Estimated by a model fitted to DFT

At the ML-predicted r²SCAN+rVV10 level, P-3m1 Ta2C(01-11) on Im-3m V(110) shows an ideal work of separation of 4.76 J/m2.
At the ML-predicted r²SCAN+rVV10 level, hexagonal Cd(10-10)/orthorhombic Ta3S2(010) shows an ideal work of separation of 0.51 J/m2.
At the ML-predicted r²SCAN+rVV10 level, delafossite PtCoO2(01-12)/trigonal Tm2O2S(0001) (remark: this method failed a lab check: work of separation) shows an ideal work of separation of 1.74 J/m2.
At the ML-predicted r²SCAN+rVV10 level, bcc V(110)/rhombohedral Sr2NBr(10-14) (remark: this method failed a lab check: work of separation) shows an ideal work of separation of 1.46 J/m2.
According to ML-predicted r²SCAN+rVV10, Fd-3m MgCu2(100) on P-3m1 SrMg2N2(10-11) (remark: this method failed a lab check: work of separation) has an ideal work of separation of 1.34 J/m2.
According to ML-predicted r²SCAN+rVV10, NaCl-type LaBi(100)/orthorhombic NiSi(001) has an ideal work of separation of 1.6 J/m2.
According to ML-predicted r²SCAN+rVV10, tetragonal InGaSb2(001) [zincblende (100)]/cubic ZnSe2(100) has an ideal work of separation of 0.61 J/m2.
According to ML-predicted r²SCAN+rVV10, cubic YMg(100)/orthorhombic Ta5B6(010) has an ideal work of separation of 3.63 J/m2.
According to ML-predicted r²SCAN+rVV10, orthorhombic Bi2SiO5(100)/orthorhombic CaTiO3(010) has an ideal work of separation of 1.68 J/m2.
According to ML-predicted r²SCAN+rVV10, P63/m Nb3Te4(10-10) on Fd-3m C(100) (remark: this method failed a lab check: work of separation) has an ideal work of separation of 1.8 J/m2.
According to ML-predicted r²SCAN+rVV10, L12 CuAu3(110)/α-Ga(001) has an ideal work of separation of 2.25 J/m2.
At the ML-predicted r²SCAN+rVV10 level, cubic TmAu(110)/tetragonal AgYTe2(001) (remark: this method failed a lab check: work of separation) shows an ideal work of separation of 1.2 J/m2.
At the ML-predicted r²SCAN+rVV10 level, B2 VTc(100)/orthorhombic Zn2SnO4(100) [spinel (110)] (remark: this method failed a lab check: work of separation) shows an ideal work of separation of 3.4 J/m2.
According to ML-predicted r²SCAN+rVV10, I4/mcm CuAl2(101) on P42/mnm SnO2(100) (remark: this method failed a lab check: work of separation) has an ideal work of separation of 2.66 J/m2.
According to ML-predicted r²SCAN+rVV10, hexagonal MoN(10-10)/tetragonal XeF2(101) (remark: this method failed a lab check: work of separation) has an ideal work of separation of 3.47 J/m2.
At the ML-predicted r²SCAN+rVV10 level, orthorhombic Ti3B4(001)/tetragonal YPO4(110) (remark: this method failed a lab check: work of separation) shows an ideal work of separation of 1.41 J/m2.
At the ML-predicted r²SCAN+rVV10 level, WC-type MoP(0001)/trigonal TiTe2(0001) shows an ideal work of separation of 2.31 J/m2.
According to ML-predicted r²SCAN+rVV10, P6/mmm YGa2(10-11) on Fm-3m Xe(100) (remark: this method failed a lab check: work of separation) has an ideal work of separation of 0.22 J/m2.
At the ML-predicted r²SCAN+rVV10 level, pyrite-type PdAs2(100)/tetragonal FeGa3(001) (remark: this method failed a lab check: work of separation) shows an ideal work of separation of 2.1 J/m2.
At the ML-predicted r²SCAN+rVV10 level, TiAl(101) on TiSi2(010) (C49 structure) (remark: this method has passed no lab check, and failed one on pairs that react) shows an ideal work of separation of 3.69 J/m2.
At the ML-predicted r²SCAN+rVV10 level, D03 Fe3Si(110)/Td-WTe2(001) shows an ideal work of separation of 1.05 J/m2.
At the ML-predicted r²SCAN+rVV10 level, Sr(111) on IrO2(100) (rutile structure) (remark: this method has passed no lab check, and failed one on pairs that react) shows an ideal work of separation of 3.93 J/m2.
According to ML-predicted r²SCAN+rVV10, P-4m2 AlInAs2(100) [zincblende (110)] on F-43m CdSe(110) has an ideal work of separation of 1.36 J/m2.
According to ML-predicted r²SCAN+rVV10, orthorhombic ZrGe2(010)/tetragonal WO3(001) (remark: this method failed a lab check: work of separation) has an ideal work of separation of 1.76 J/m2.
According to ML-predicted r²SCAN+rVV10, Fm-3m HgPo(100) on I-42m Cu2ZnSiTe4(001) (remark: this method failed a lab check: work of separation) has an ideal work of separation of 0.61 J/m2.
According to ML-predicted r²SCAN+rVV10, hexagonal LiO(0001)/orthorhombic Na2PtO2(011) has an ideal work of separation of 1.84 J/m2.
At the ML-predicted r²SCAN+rVV10 level, tetragonal Zr3Te(110)/tetragonal ThOS(001) (remark: this method failed a lab check: work of separation) shows an ideal work of separation of 2.27 J/m2.
At the ML-predicted r²SCAN+rVV10 level, R-3 CaPdF6(10-11) on Fd-3m C(100) shows an ideal work of separation of 0.55 J/m2.
According to ML-predicted r²SCAN+rVV10, orthorhombic BaPdS2(110)/orthorhombic FeSe2(001) has an ideal work of separation of 0.71 J/m2.
According to ML-predicted r²SCAN+rVV10, cubic Nb3Ge(100)/rhombohedral BaGeF6(10-10) (remark: this method failed a lab check: work of separation) has an ideal work of separation of 1 J/m2.
According to ML-predicted r²SCAN+rVV10, oP10-CrB4(101)/tetragonal NbPd3(001) has an ideal work of separation of 4.63 J/m2.
According to ML-predicted r²SCAN+rVV10, α-Al(100)/hexagonal Pt2Si3(10-10) has an ideal work of separation of 1.8 J/m2.